Machine-learning estimates for possibly hypothetical materials

Na2O(111) covered by Ta(110); ML-r2SCAN+rVV10 (remark: this method failed a lab check); ideal work of separation: 0.59 J/m2
TiSi(001) covered by TiN(001); ML-r2SCAN+rVV10 (remark: this method failed a lab check); ideal work of separation: 1.73 J/m2
Cd(0001) on LiCl(110) (rock salt structure); ML-r2SCAN+rVV10 (remark: this method failed a lab check); ideal work of separation: 0.32 J/m2
PbO(001) covered by Sb(0001); ML-r2SCAN+rVV10 (remark: this method failed a lab check); ideal work of separation: 0.27 J/m2
Au(001) on SrHfO3(001) (orthorhombic perovskite structure); ML-r2SCAN+rVV10 (remark: this method failed a lab check); ideal work of separation: 1.00 J/m2
LaInO3(100) covered by K(110); ML-r2SCAN+rVV10 (remark: this method failed a lab check); ideal work of separation: 0.83 J/m2
Sr-terminated SrHfO3(010) covered by Cd(0001); ML-r2SCAN+rVV10 (remark: this method failed a lab check); ideal work of separation: 0.66 J/m2
YAlO3(100) covered by NiAl(110); ML-r2SCAN+rVV10 (remark: this method failed a lab check); ideal work of separation: 1.40 J/m2
SrMoO3(110) covered by Ni(111); ML-r2SCAN+rVV10 (remark: this method failed a lab check); ideal work of separation: 2.06 J/m2
ZnO(11−20) covered by Ta(110); ML-r2SCAN+rVV10 (remark: this method failed a lab check); ideal work of separation: 2.84 J/m2
Rh(111) on B-ended HfB2(0001) (aluminium diboride structure); ML-r2SCAN+rVV10 (remark: this method failed a lab check); ideal work of separation: 5.24 J/m2
Ta2O5(100) covered by La(111); ML-r2SCAN+rVV10 (remark: this method failed a lab check); ideal work of separation: 2.10 J/m2
MoB2(01−12) covered by W(110); ML-r2SCAN+rVV10 (remark: this method failed a lab check); ideal work of separation: 4.64 J/m2
B-terminated TaB2(0001) covered by Os(0001); ML-r2SCAN+rVV10 (remark: this method failed a lab check); ideal work of separation: 4.40 J/m2
B-terminated MgB2(0001) covered by Ta(110); ML-r2SCAN+rVV10 (remark: this method failed a lab check); ideal work of separation: 6.50 J/m2
Pt(111) on La2O3(0001) (A-type sesquioxide structure); ML-r2SCAN+rVV10 (remark: this method failed a lab check); ideal work of separation: 1.29 J/m2